Calculated results with some random noise added

4H-silicon carbide (P6_3mc, hexagonal), complex of an interstitial fluorine atom and an interstitial oxygen atom | approximate HSE06 | binding energy E_b (F_i^{+} + O_i^{0} -> (F_i-O_i)^{+}, > 0 is attractive): 1.3 eV
wurtzite beryllium oxide, complex of boron substituting for beryllium and boron substituting for beryllium | approximate HSE06 | binding energy E_b (B_Be^{-} + B_Be^{-} -> (B_Be-B_Be)^{2-}, > 0 is attractive): 1.62 eV
MgO (magnesium oxide), complex of aluminum substituting for magnesium and titanium substituting for magnesium | approximate HSE06 | binding energy E_b (Al_Mg^{+} + Ti_Mg^{2+} -> (Al_Mg-Ti_Mg)^{3+}, > 0 is attractive): -0.57 eV
diamond (carbon), complex of an arsenic substitutional and an oxygen substitutional | approximate HSE06 (remark: As_C–O_C(0) has rearranged away from the named sites; As_C–O_C(-1) is lower with its parts further apart) | (0/-) charge transition level above the VBM: 2.99 eV
AlN (aluminum nitride), interstitial magnesium (Mg_i) diffusion, +2 charge state | approximate r²SCAN | 2D migration barrier in the (0 0 1) plane: 1.57 eV
TiO2 (I41/amd), Cl migration by the interstitial mechanism, anatase, charge +1 | approximate r²SCAN | 2D migration barrier in the (0 0 1) plane: 1.46 eV
baddeleyite (zirconia), complex of yttrium substituting for zirconium and an interstitial fluorine atom | approximate HSE06 (remark: Y_Zr–F_i(0) can rearrange into a lower defect; the host may rearrange around Y_Zr–F_i(0); Y_Zr–F_i can rearrange into a lower defect; the host may rearrange around F_i(0); F_i can rearrange into a lower defect) | binding energy E_b (neutral pair from neutral constituents, > 0 is attractive): 2.3 eV
β-silicon nitride, interstitial tin (Sn_i) diffusion, neutral | approximate HSE06 | migration barrier height along [0 0 1]: 0.03 eV
HfO2 (hafnium oxide) (Pca2_1, orthorhombic), complex of scandium substituting for hafnium and zirconium substituting for hafnium | approximate HSE06 | binding energy E_b (Sc_Hf^{0} + Zr_Hf^{0} -> (Sc_Hf-Zr_Hf)^{0}, > 0 is attractive): -0.09 eV
2H-MoS2 (P63/mmc), Ta on Mo's site next to interstitial H | approximate HSE06 | binding energy E_b (Fermi energy at the conduction band edge, > 0 is attractive): -0.4 eV
diamond-cubic Ge (Fd-3m), B on Ge's site next to S on Ge's site | approximate HSE06 | binding energy E_b (B_Ge^{-} + S_Ge^{+} -> (B_Ge-S_Ge)^{0}, > 0 is attractive): 0.57 eV
rhombohedral lanthanum aluminate, interstitial molybdenum (Mo_i) diffusion, +2 charge state, unpaired electrons: 4 | approximate r²SCAN (remark: If the spin changes on the way, to 2 unpaired electrons, the barrier in r2SCAN could be as low as 0.89 eV; If the spin changes on the way, to 2 unpaired electrons, the barrier in HSE06 could be as low as 0.89 eV; If the spin changes on the way, to 0 unpaired electrons, the barrier in r2SCAN in the smaller cell could be as low as 1.03 eV; In r2SCAN, in the smaller cell, this record's own spin lies at only 1.24 eV at the highest saddle of the path with 0 unpaired electrons) | migration barrier for 3D diffusion: 2.21 eV
CaF2 (Fm-3m), Cd migration by the vacancy mechanism, fluorite-type, on Ca's site, paired with a vacancy of Ca, charge -2 | approximate r²SCAN | migration barrier for 3D diffusion: 2.18 eV
low quartz (silica), complex of carbon substituting for oxygen and carbon substituting for oxygen | approximate HSE06 (remark: C_O–C_O(-2) has rearranged away from the named sites; C_O–C_O(-4) may not be converged) | (2-/4-) charge transition level above the VBM: 7.62 eV
GaAs (gallium arsenide), complex of boron substituting for gallium and a gallium monovacancy | approximate HSE06 (remark: B_Ga–v_Ga can rearrange into a lower defect; v_Ga can rearrange into a lower defect) | binding energy E_b (B_Ga^{0} + V_Ga^{-} -> (B_Ga-V_Ga)^{-}, > 0 is attractive): -0.16 eV
ZnTe (zinc telluride), complex of phosphorus substituting for tellurium and phosphorus substituting for tellurium | approximate HSE06 | binding energy E_b (P_Te^{-} + P_Te^{-} + 3 h⁺ -> (P_Te-P_Te)^{+}, > 0 is attractive): 0.5 eV
α-quartz germanium dioxide, interstitial sodium (Na_i) diffusion, +1 charge state | approximate r²SCAN (remark: 1 of the search's elastic bands or relaxations gave no result, which could hide a lower path) | migration barrier height along [0 0 1]: 0.11 eV
c-indium oxide, complex of silicon substituting for indium and the oxygen self-interstitial | approximate HSE06 | (2+/+) charge transition level above the VBM: 0.47 eV
Al (aluminum), indium–vacancy pair moving on the aluminum sublattice | approximate r²SCAN | migration barrier for 3D diffusion: 1.02 eV
α-alumina (R-3c, rhombohedral), complex of an aluminum monovacancy and an interstitial hydrogen atom | approximate HSE06 (remark: v_Al can rearrange into a lower defect) | binding energy E_b (V_Al^{2-} + H_i^{+} -> (V_Al-H_i)^{-}, > 0 is attractive): 2.42 eV
rock-salt zirconium nitride, titanium–vacancy pair moving on the zirconium sublattice | approximate r²SCAN (remark: The lowest form has the vacancy as far from the guest as the definition allows, so they may repel, and be kept together only by the definition) | migration barrier for 3D diffusion: 4.11 eV
bixbyite yttrium oxide, complex of hafnium substituting for yttrium and zirconium substituting for yttrium | approximate HSE06 (remark: at or just beyond a band edge in HSE06) | (-/2-) charge transition level above the VBM: 5.94 eV
garnet YAG, interstitial indium (In_i) diffusion, +1 charge state | approximate r²SCAN | migration barrier for 3D diffusion: 1.01 eV
AlAs (aluminum arsenide), interstitial manganese (Mn_i) diffusion, +2 charge state, unpaired electrons: 5 | approximate HSE06 | migration barrier for 3D diffusion: 1.01 eV
c-boron nitride, complex of oxygen substituting for nitrogen and silicon substituting for boron | approximate HSE06 | (2+/0) charge transition level below the CBM: 2.39 eV
GaN (gallium nitride), complex of silicon substituting for gallium and silicon substituting for gallium | approximate HSE06 | binding energy E_b (Si_Ga^{+} + Si_Ga^{+} -> (Si_Ga-Si_Ga)^{2+}, > 0 is attractive): -0.72 eV
tetragonal strontium titanate, complex of aluminum substituting for titanium and magnesium substituting for titanium | approximate HSE06 (remark: sensitive to the host's soft mode; the perfect host can distort, which the reference lacks) | (-/3-) charge transition level below the CBM: 2.3 eV
zinc-blende Si0.5Ge0.5, complex of tin substituting for germanium and a silicon monovacancy, an ordered alloy | approximate HSE06 (remark: Sn_Ge(0) can rearrange into a lower defect) | binding energy E_b (Sn_Ge^{0} + V_Si^{0} -> (Sn_Ge-V_Si)^{0}, > 0 is attractive): 0.88 eV
HfSiO4 (I41/amd), Si on Hf's site | approximate HSE06 | (0/-) charge transition level below the CBM: 1.84 eV
beta-gallium oxide (C2/m, monoclinic), complex of sulfur substituting for oxygen and titanium substituting for gallium | approximate HSE06 (remark: S_O–Ti_Ga(+5) may not be converged) | (5+/3+) charge transition level above the VBM: 0.91 eV
InP (F-43m), S migration by the interstitial mechanism, zinc-blende, charge 0 | approximate r²SCAN | migration barrier for 3D diffusion: 0.75 eV
Nb (niobium), tungsten–vacancy pair moving on the niobium sublattice | approximate r²SCAN | migration barrier for 3D diffusion: 1 eV